Task: estimate the ML-r²SCAN result for yttrium dissolved at low concentration in fcc Al.
Answer: solution energy relative to the elemental solute -0.7 eV

Q: What does ML-r²SCAN give for cobalt dissolved at low concentration in bcc V?
A: The solution energy relative to the elemental solute is -0.4 eV.

Q: What does ML-r²SCAN give for yttrium dissolved at low concentration in hexagonal Hf [P6$_{3}$/mmc]?
A: The solution energy relative to the elemental solute is 0.6 eV.

Q: What does ML-r²SCAN give for aluminum dissolved at low concentration in hexagonal Ca [P6$_{3}$/mmc]?
A: The solution energy relative to the elemental solute is -0.2 eV.